Machine-learning estimates, not calculations

ML-HSE06 predicts that a complex of Be in an interstitial position and a Si substitutional on Hf in monoclinic HfO$_{2}$ (space group #14) has a binding energy (positive if they attract) (between neutral defects) of 2.04 eV.